Surrogate-model predictions for possibly hypothetical materials (not first-principles results)

Crystal	Symmetry	System	Functional	Remark	Result
junction between PbSnO3 and KTaO3 on a (001) NaTa0.5Sb0.5O3 substrate	-	-	an ML model of a dielectric-dependent hybrid + spin-orbit coupling	this method failed a lab check	conduction band offset of KTaO3 with respect to PbSnO3 -0.1 eV
1L-BiOCl in contact with graphite	-	-	ML-r²SCAN+rVV10	-	unrelaxed work of separation W_sep 0.2 J/m2
HoHg(111) deposited on BiSe2(100)	-	-	ML-r²SCAN+rVV10 with HSE06 band edges	this method failed a lab check; 4f levels left out	Schottky barrier height for electrons 0.3 eV
Ta2NbFrN4 (0001) surface	P-3m1, trigonal	-	ML-DFT-PBEsol	-	workfunction 2.5 eV
FeMn2GeC (011) surface	Imma, orthorhombic	-	ML-DFT (r2SCAN)	-	H adsorption energy (r2SCAN) -0.5 eV
YHf3C2	P6_3/mmc, hexagonal	-	ML-DFT (r2SCAN)	-	bulk modulus B 123 GPa
BiNdSe (100) surface	Pnma, orthorhombic	-	an ML model of the study of adsorption in HSE06 (starting from r²SCAN's structures)	-	H adsorption energy (HSE06) 0.6 eV
a-La0.6Mg0.4O0.79N0.34 deposited on Si	-	-	ML-r²SCAN with hybrid band edges	a learned potential made the glass; this method failed a lab check	electron barrier height 0.8 eV
Be2MgSe3	Imm2, orthorhombic	neutral Se vacancy (V_Se), Se-rich chemical potentials	ML-r²SCAN+rVV10	-	defect formation enthalpy ΔHf 4.6 eV
ReMg3 (011) surface	Immm, orthorhombic	-	ML-DFT-PBEsol	-	surface energy σ 1.0 J/m2
Y6Si4Ge2S21	P2_1/c, monoclinic	-	ML-DFT (r2SCAN)	-	isotope-pure κph at T = 300 K, averaged over directions (BTE, r2SCAN) 0.9 W/m·K
CuZr/a-Al2O3	-	-	ML-DFT (r2SCAN)	a learned potential made the glass	unrelaxed work of separation 2.9 J/m2
BeLiP	P4/nmm, tetragonal	Li-site Sn (Sn_Li), Δμ at the growth limit of lowest defect ΔHf	ML-r²SCAN with HSE06 band edges	further charges may be stable	formation energy with the Fermi level at midgap 2.2 eV
GaP(001) contacted by NbNi3	-	-	ML-r²SCAN with HSE06 band edges	this method failed a lab check	Schottky barrier height for electrons 1.2 eV
ScMo3	Pm-3n, cubic	neutral Mo vacancy (V_Mo), Mo-rich chemical potentials	ML-DFT (r2SCAN)	-	defect formation enthalpy ΔHf 2.7 eV
CaBa2O3	Immm, orthorhombic	O-site F (F_O), Δμ at the growth limit of lowest defect ΔHf	ML-r²SCAN with HSE06 band edges	further charges may be stable	formation energy with the Fermi level at midgap -1.2 eV
Zr4Ti2CsAs3Te6	Immm, orthorhombic	-	ML-DFT-PBEsol	-	estimated electronic band gap 0.0 eV
double-layer InCl3	-	-	ML-r²SCAN+rVV10	this method failed a lab check	work of adhesion (Wad) 0.17 J/m2
LaRu2(111) deposited on NbRuSb(110), coincidence cell 2	-	-	ML-r²SCAN+rVV10 with HSE06 band edges	this method failed a lab check	Schottky barrier height for electrons 0.5 eV
GeAsPSe4	P-1	P on Ge's site	ML-hybrid DFT (HSE06)	further charges may be stable	transition level ε(+/0) measured from the VBM 1.0 eV
RbCaBi	P4/nmm	(001) surface	ML-r²SCAN+rVV10	-	ionization potential (IP) 2.7 eV
Ba2Ca2Sb2S	I4/mmm	-	ML-r²SCAN and r²SCAN+rVV10	-	static dielectric constant ε0 22
TiFeCoB	F-43m	neutral Co vacancy, Co-rich	ML-DFT (r2SCAN)	-	defect formation enthalpy ΔHf 1.8 eV
1L-SnO in contact with Ga(010)	-	-	ML-r²SCAN+rVV10	-	unrelaxed work of separation W_sep 1.0 J/m2